Within ML-r2SCAN+rVV10 with HSE06 band edges, Fd-3m LuIr2(111) on R-3m RbNdSe2(10-14) (remark: this method failed a lab check; 4f levels left out) is found to have an n-SBH of 0.5 eV.
Within ML-r2SCAN+rVV10 with HSE06 band edges, the α-Ga (001)/orthorhombic Ba3P4 (110) interface (remark: this method failed a lab check) is found to have an n-SBH of 0.4 eV.
the tetragonal trinickel phosphide (110)/trigonal Rb2PtC2 (11-20) interface was studied in ML-r2SCAN+rVV10 with HSE06 band edges (remark: this method failed a lab check), where its n-SBH equals 0.7 eV.
the hexagonal Ru7B3 (11-20)/cubic potassium magnesium fluoride (100) interface was studied in ML-r2SCAN+rVV10 with HSE06 band edges (remark: this method failed a lab check), where its n-SBH equals 4.2 eV.
I4/mmm In(101) on Pm-3m KMgF3(110), fit 2 was studied in ML-r2SCAN+rVV10 with HSE06 band edges (remark: this method failed a lab check), where its n-SBH equals 2.9 eV.
the hexagonal carbon (0001)/rhombohedral barium titanate (11-20) interface was studied in ML-r2SCAN+rVV10 with HSE06 band edges (remark: this method failed a lab check), where its n-SBH equals 1.2 eV.
the tetragonal tungsten disilicide (001)/cubic indium antimonide (110) interface was studied in ML-r2SCAN+rVV10 with HSE06 band edges (remark: this method failed a lab check), where its n-SBH equals -0.2 eV.
Within ML-r2SCAN+rVV10 with HSE06 band edges, Pnma TiSi(110) on C2/m Lu2Si2O7(010) (remark: this method failed a lab check) is found to have an n-SBH of 2.4 eV.
the tetragonal Ta2Ni (101)/orthorhombic disilicon dinitride oxide (010) interface was studied in ML-r2SCAN+rVV10 with HSE06 band edges (remark: this method failed a lab check), where its n-SBH equals 3.7 eV.
Pm-3n Nb3Ge(111) on P4/nmm WO3(001) was studied in ML-r2SCAN+rVV10 with HSE06 band edges (remark: this method failed a lab check), where its n-SBH equals -0.9 eV.
Within ML-r2SCAN+rVV10 with HSE06 band edges, the cubic SrHg (110)/orthorhombic perovskite barium titanate (100) interface (remark: this method failed a lab check) is found to have an n-SBH of 0.2 eV.
Within ML-r2SCAN+rVV10 with HSE06 band edges, the cubic scandium monoselenide (100)/trigonal silica (01-11) interface (remark: this method failed a lab check) is found to have an n-SBH of 2.7 eV.
the orthorhombic platinum digermanide (110)/orthorhombic silicon disulfide (110) interface was studied in ML-r2SCAN+rVV10 with HSE06 band edges (remark: this method failed a lab check), where its n-SBH equals 1.1 eV.
Within ML-r2SCAN+rVV10 with HSE06 band edges, P4/mmm PdHg(101) on F-43m ScNiSb(110) (remark: this method failed a lab check) is found to have an n-SBH of 0.2 eV.
P-6m2 ZrTe(10-10) on Pnma NaMgF3(010) was studied in ML-r2SCAN+rVV10 with HSE06 band edges (remark: this method failed a lab check), where its n-SBH equals 4.5 eV.
Within ML-r2SCAN+rVV10 with HSE06 band edges, the tetragonal V8N (100)/orthorhombic silicon disulfide (010) interface (remark: this method failed a lab check) is found to have an n-SBH of 2.1 eV.
Within ML-r2SCAN+rVV10 with HSE06 band edges, Fm-3m TaC(100) on P63mc PbI2(0001) [4H polytype] (remark: this method failed a lab check) is found to have an n-SBH of -0.6 eV.
the cubic lanthanum monotelluride (100)/tetragonal copper zinc germanium sulfide (103) interface was studied in ML-r2SCAN+rVV10 with HSE06 band edges (remark: this method failed a lab check), where its n-SBH equals 0.6 eV.
Pbcn W2C(101) on Fd-3m ZnGa2O4(111) was studied in ML-r2SCAN+rVV10 with HSE06 band edges (remark: this method failed a lab check), where its n-SBH equals 0.3 eV.
Within ML-r2SCAN+rVV10 with HSE06 band edges, the hexagonal yttrium disilicide (10-11)/tetragonal barium titanate (100) interface, fit 4 (remark: this method failed a lab check) is found to have an n-SBH of 0.1 eV.
Within ML-r2SCAN+rVV10 with HSE06 band edges, the tetragonal iron palladium (100)/tetragonal germanium dioxide (110) interface (remark: this method failed a lab check) is found to have an n-SBH of 0.5 eV.
Within ML-r2SCAN+rVV10 with HSE06 band edges, the cubic lanthanum dihydride (111)/bixbyite gadolinium oxide (110) interface (remark: this method failed a lab check; 4f levels left out) is found to have an n-SBH of 1.1 eV.
Within ML-r2SCAN+rVV10 with HSE06 band edges, the cubic HoTl (100)/NaCl-type potassium hydride (100) interface (remark: this method failed a lab check; 4f levels left out) is found to have an n-SBH of 0.3 eV.
the orthorhombic Ir2Si (010)/cubic cesium fluoride (110) interface was studied in ML-r2SCAN+rVV10 with HSE06 band edges (remark: this method failed a lab check), where its n-SBH equals 3.4 eV.
Within ML-r2SCAN+rVV10 with HSE06 band edges, the cubic scandium trialuminide (110)/rhombohedral In6WO12 (11-20) interface (remark: this method failed a lab check) is found to have an n-SBH of 0.0 eV.
Within ML-r2SCAN+rVV10 with HSE06 band edges, the full-Heusler Co2MnAl (100)/cubic cadmium selenide (100) interface (remark: this method failed a lab check) is found to have an n-SBH of 0.3 eV.
Within ML-r2SCAN+rVV10 with HSE06 band edges, Cmcm VB(010) on F-43m AlAs(110) (remark: this method failed a lab check) is found to have an n-SBH of 1.0 eV.
the cubic PtAl (110)/rhombohedral KLaTe2 (10-14) interface was studied in ML-r2SCAN+rVV10 with HSE06 band edges (remark: this method failed a lab check), where its n-SBH equals 0.8 eV.
Within ML-r2SCAN+rVV10 with HSE06 band edges, the tetragonal molybdenum dioxide (100)/orthorhombic disilicon dinitride oxide (100) interface (remark: this method failed a lab check) is found to have an n-SBH of 4.3 eV.
the rhombohedral HgIn (11-20)/rhombohedral thallium(I) oxide (0001) interface was studied in ML-r2SCAN+rVV10 with HSE06 band edges (remark: this method failed a lab check), where its n-SBH equals -0.2 eV.
Within ML-r2SCAN+rVV10 with HSE06 band edges, the titanium disilicide (111) [Fddd]/orthorhombic yttrium fluoride (010) interface (remark: this method failed a lab check) is found to have an n-SBH of 3.7 eV.
Within ML-r2SCAN+rVV10 with HSE06 band edges, the full-Heusler Co2FeSi (111)/cubic strontium fluoride (111) interface (remark: this method failed a lab check) is found to have an n-SBH of 2.4 eV.